Neither calculated nor measured, every value below is a machine-learned model's estimate of what the named method would find. Some random noise has been added.

For a system consisting of an interstitial aluminum atom attached to a single NV defect in diamond-cubic germanium (Fd-3m), the ML-HSE trapping energy (energy released when the neutral cluster binds one more neutral interstitial) is about 5.66 eV.
The ML-r²SCAN prediction for the relaxed work of separation (impurity left on the energetically preferred surface) of the Ir(001)-on-ruthenium diboride-type RuB$_{2}$(110) interface carrying 0.58 ML of fluorine (remark: not checked against measurements) is 0.1 J/m².
The E<sub>b</sub> (neutral pair from neutral constituents, > 0 is attractive) that ML-HSE assigns to substitutional Y neighboring F in an interstitial position in diamond-cubic Ge (Fd-3m) is 1.83 eV.
The ML-r²SCAN relaxed work of separation for the interface between Pd(001) and HfO$_{2}$(210) (polar orthorhombic hafnia type) containing oxygen at an areal density of 8.8 nm^-2 (remark: not checked against measurements) is about 0.68 J/m².
For the C_Ge-O_i associate in Ge, we find the ML-HSE binding energy (positive if they attract) (between neutral defects) to be about 0.73 eV.
For the MoNi$_{4}$/Si(111) heterointerface hosting substitutional tellurium (remark: an idealized interface), ML-r²SCAN gives the bulk-to-interface segregation energy as -1.8 eV.
Question: For Cr(110) on bixbyite-type Y$_{2}$O$_{3}$(110) with oxygen at an areal density of 5.1 nm^-2 between them (remark: this method failed a lab check: a work of adhesion's change between two substrates), what is the relaxed work of separation (impurity left on the energetically preferred surface) in ML-r2SCAN+rVV10? Answer: 1.0 J/m².
We report the ML-HSE complex binding energy (sum of the two neutral formation energies minus that of the neutral pair) for a complex of manganese on the W sublattice and hydrogen occupying one S site at nearest-neighbour separation in monolayer WS$_{2}$ as 1.7 eV.
Q: What is the ML-r²SCAN film-substrate work of separation (including relaxation, with the impurity remaining on the surface where it is more stable) for an overlayer of In(101) on rock salt-type VC(110) with 13.8 atoms of nitrogen per square nanometre at the buried interface (remark: not checked against measurements)? A: 1.09 J/m².
Estimated binding energy (positive if they attract) (between neutral defects) for the (Nb_Ge–Ba_Ge) defect complex in diamond-cubic Ge (ML-HSE): about 2.7 eV.
What does ML-r2SCAN+rVV10 give for the relaxed work of separation (impurity left on the energetically preferred surface) of anti-CdI2-type Ta$_{2}$C(01$\bar{1}$2) covered first with 8.8 atoms/nm² of boron and then with TiN(001) (remark: this method has passed no lab check, and failed one on pairs that react)? 2.41 J/m².
The ML-HSE number for the pair binding strength (energy by which the neutral pair lies below its separate neutral constituents) of substitutional tellurium on the Se site next to a single tungsten adatom in monolayer WSe$_{2}$ is about -0.7 eV.
We consider a Ga substitutional on Ge neighboring a S substitutional on Ge (GaGe–SGe) in zinc blende GeSi (chemically ordered alloy), for which the ML-HSE binding energy of the complex (energy released on pairing) for neutral pair from neutral constituents is about 1.44 eV.
The relaxed work of adhesion that ML-r²SCAN assigns to TiSi-terminated Mn5Si3-type Ti$_{5}$Si$_{3}$(10$\bar{1}$1) coated with In(101), with boron at 5.7 atoms per nm² at the boundary (remark: not checked against measurements) is 1.41 J/m².
Estimated relaxed separation work (lower of the values for leaving the impurity on the film or on the substrate) for In(101) deposited over 6.1e14 oxygen atoms per square centimetre on zircon-type ScPO$_{4}$(100) (remark: not checked against measurements) (ML-r²SCAN): about 0.28 J/m².
Going by ML-r2SCAN+rVV10, the relaxed separation work for the Pd(001)/rutile-type RuO$_{2}$(101) interface after the addition of 2.1e14 carbon atoms per square centimetre (remark: this method has passed no lab check, and failed one on pairs that react) should be 2.02 J/m².
[ML-r²SCAN] The impurity-modified work of separation for La(111) on W-terminated tungsten carbide-type WC(0001) with an amount of fluorine equivalent to 1.14 ML where the two meet (remark: not checked against measurements) is 1.8 J/m².
Using ML-HSE, we find that the interstitial detachment energy (cost of moving the added interstitial far from the cluster, all species neutral) for carbon at an interstitial site trapped by a dopant-vacancy complex of composition Zn2V in Si is 4.61 eV.
